Surrogate-model predictions

Compound	Functional	Remark	Work of separation [J m-2]
Mg(0001) on a NbIr3(100) substrate	surrogate r²SCAN+rVV10	-	4.04
Tl(0001) on a Li(110) substrate	surrogate r²SCAN+rVV10	-	1.18
NiAl(110) on MgB-ended aluminium diboride-type MgB2(10−14)	surrogate r²SCAN+rVV10	this method has passed no lab check, and failed one on pairs that react	2.3
AlB2-type YSi2(10-11) on a HfSiO4(101) substrate	surrogate r²SCAN+rVV10	this method failed a lab check: work of separation	1.07
WS2(0001) on a Ca2Pt3O8(0001) substrate	surrogate r²SCAN+rVV10	-	0.54
V3B4(001) on a FeAl3Si2(001) substrate	surrogate r²SCAN+rVV10	-	4.55
NbSb2(001) on a Ti5Si3(10-10) substrate	surrogate r²SCAN+rVV10	-	3.31
P6/mmm YSi2(10-10) on Fm-3m NaBr(100)	surrogate r²SCAN+rVV10	this method failed a lab check: work of separation	0.37